Crystal; Theory; Remark; Valence band step from KTa0.5Nb0.5O3 to PbSnO3 [eV]
PbSnO3/KNb0.5Ta0.5O3 on SrHfO3(001); an ML model of a dielectric-dependent hybrid+SOC; this method failed a lab check; 0.32